Output of a DFT surrogate for materials that may not exist.

Sr9Ca3C4O4 [Pnma] by ML-r2SCAN and r2SCAN+rVV10 -> low-frequency dielectric constant 24.8
Zr2TiCd4SnO12 [C2/c, #15] by ML-r²SCAN -> low-frequency dielectric constant 47.8
CuAlTeS [Cc, #9] by ML-r2SCAN and r2SCAN+rVV10 -> low-frequency dielectric constant 9.3
Cu2WO6 [Pbcn, #60] by ML-r²SCAN -> low-frequency dielectric constant 31.4
Rb2ThMo3O12 [P-4m2] by ML-PBEsol+U -> low-frequency dielectric constant 9.4
Cd3P2O8 [Cmce, #64] by ML-r²SCAN -> low-frequency dielectric constant 12.3
AgC6N2H4SCl [Ima2, #46] by ML-r2SCAN and r2SCAN+rVV10 -> low-frequency dielectric constant 5.57
Ga2GeSe [I-42d] by ML-r²SCAN -> low-frequency dielectric constant 15.9
YAuF6 [Cmme] by ML-r2SCANh -> low-frequency dielectric constant 5.93
Rb2Zr4O9 [I4/m] by ML-r2SCANh -> low-frequency dielectric constant 13.7
LaNdAg6H6F6 [P1, #1] by ML-r²SCAN -> low-frequency dielectric constant 14.5
Ba2SeSO8 [P222] by ML-r2SCAN and HSE06 -> low-frequency dielectric constant 8.5
K3SbF8 [P63mc, #186] by ML-r²SCAN -> low-frequency dielectric constant 5.83
YSbO4 [P21/c] by ML-r²SCAN -> low-frequency dielectric constant 14.7
BaCaSn2O6 [P4/mmm, #123] by ML-r2SCANh -> low-frequency dielectric constant 25.2
KSi3As3 [Pbam] by ML-r²SCAN -> low-frequency dielectric constant 10.2
BaGaTaO5 [C2/c] by ML-r2SCAN+U, with HSE06's ε∞ -> low-frequency dielectric constant 22.6
HfP2O6F2 [P-3m1, #164] by ML-r2SCAN and r2SCAN+rVV10 -> low-frequency dielectric constant 6.51
Al4Ga3Sb5P2 [C2221] by ML-r2SCAN and r2SCAN+rVV10 -> low-frequency dielectric constant 12.8
Pr3HfN2F7 [Cm] by ML-r²SCAN -> low-frequency dielectric constant 18.2
Ba3S2F2 [I213, #199] by ML-r²SCAN -> low-frequency dielectric constant 11.6
Zn3MoO6 [Cmc21, #36] by ML-r²SCAN -> low-frequency dielectric constant 11.7
LiPtRhO4 [Imma] by ML-r2SCANh -> low-frequency dielectric constant 8.7
LiNi2GaO4 [Cmmm] by ML-r2SCAN+U and HSE06 -> low-frequency dielectric constant 13.8